The following values are all machine-learning estimates of the named functional's results, rather than calculations or measurements. Some random noise has been added.

For Sb on Si(111) with a substitutional Sn atom at the interface (remark: an idealized interface), the dopant segregation energy (best interface site relative to the semiconductor interior, negative if the interface is preferred) expected from ML-estimated r2SCAN is -0.55 eV.
Result for the Pd_i defect at the interface that Si(111) forms with Mo (bcc) (remark: an idealized interface), ML-estimated r2SCAN level, dopant segregation energy (best interface site relative to the semiconductor interior, negative if the interface is preferred): -1.9 eV.
We consider the N_Si substitutional defect at the interface of NbO (relaxed from COD 1010410) on Si(111) (remark: an idealized interface), for which the ML-estimated r2SCAN segregation energy (energy change on moving the dopant from inside the semiconductor to its most stable interface site) is about -2.61 eV.
Q: What is the ML-estimated HSE06 total binding energy (energy released on assembling the neutral cluster from isolated neutral defects) for a monovacancy with one C and three Bi substituted in its first shell in silicon? A: 5.7 eV.
ML-estimated HSE06 pair binding energy for a single F atom replacing O and substitutional Li on the Hf site side by side in HfO2 (Pca21) (remark: all defects neutral): 5.8 eV.
Property: work of separation (relaxed, with the impurity staying on whichever surface gives the lower energy); system: a layer of CuZn(110) on a substrate of rock salt-type ZrN(001) with B at 7.4 atoms per nm² sandwiched between them (remark: this method has passed no lab check, and failed one on pairs that react); ML-estimated r2SCAN+rVV10 value: 3.73 J/m2.
The ML-estimated HSE06 functional places the pairing energy (isolated neutral defects minus neutral pair, positive if bound) for a defect pair in zinc-blende ZnTe with interstitial vanadium next to a single Na atom replacing Zn at 2.29 eV.
At the ML-estimated r2SCAN+rVV10 level, the relaxed separation work for In(101)/TaN(110) (rock salt structure) with Mn impurities at 4.6e14 cm⁻² between film and substrate (remark: this method has passed no lab check, and failed one on pairs that react) is about 2.74 J/m2.
The ML-estimated r2SCAN+rVV10 relaxed work of separation for Cu(111) on α-cristobalite-type SiO2(101) with an amount of F equivalent to 0.44 ML between them (remark: this method failed a lab check: a work of adhesion's change between two substrates) is 0.4 J/m2.
The short answer is that the ML-estimated HSE06 pairing energy (isolated neutral defects minus neutral pair, positive if bound) for β-Ga2O3 with the Cr interstitial sitting right next to Se on the O sublattice is -0.30 eV.
The dopant segregation energy for Lu on Si(110) with one Be atom in place of a host Si atom at the interface (remark: an idealized interface), according to ML-estimated r2SCAN, is -1.5 eV.
The ML-estimated r2SCAN+rVV10 result for the work of separation (relaxed separated slabs minus the joined interface, per unit area, with the impurity on its preferred side) of the In(101)/orthorhombic perovskite-type YAlO3(100) interface with 9.6e14 Al atoms per square centimetre (remark: this method failed a lab check: a work of adhesion's change between two substrates) is about 1.08 J/m².
For Ge substituting for Si at the interface of LaGe on Si(111) (remark: an idealized interface), ML-estimated r2SCAN gives the interfacial segregation energy as about -0.5 eV.
The ML-estimated r2SCAN prediction for the bulk-to-interface transfer energy (dopant energy at the best interface site minus that in the semiconductor) of a single Li interstitial at the plane of contact between Al (fcc) and Si(001) (remark: an idealized interface) is about -0.9 eV.
Applied to Cu(111) on Al2O3(11-20) (corundum structure) with Mg at an areal density of 5.6 nm^-2 where the two meet (remark: this method failed a lab check: a work of adhesion's change between two substrates), ML-estimated r2SCAN+rVV10 gives the work of separation as 1.85 J/m².
For the complex formed when the vanadium interstitial joins a monovacancy with one N substituted in its first shell in silicon, the neutral-interstitial binding energy at the ML-estimated HSE06 level of theory is about 2.9 eV.
If ML-estimated HSE06 is used for the dopant-decorated vacancy AlGeV in silicon (remark: all defects neutral), the resulting total binding energy is about 2.0 eV.
